Properties predicted by machine learning for materials that may not exist.

[ML-r2SCAN with HSE06's shift] a-(La2O3)0.55(TiO2)0.279(HfO2)0.171 (remark: a learned potential made the glass; this method failed a lab check): predicted E_Tauc = 4.71 eV
[ML-r2SCAN with HSE06's shift] a-Si33As17Te32S18 (remark: a learned potential made the glass; this method failed a lab check): predicted E_Tauc = 1.36 eV
[ML-r2SCAN with HSE06's shift] a-(B2O3)0.852(HfO2)0.148 (remark: a learned potential made the glass; this method failed a lab check): predicted E_Tauc = 7.03 eV
[ML-r2SCAN with HSE06's shift] a-(WO3)0.85(ZnO)0.15 (remark: a learned potential made the glass; this method failed a lab check): predicted E_Tauc = 4.07 eV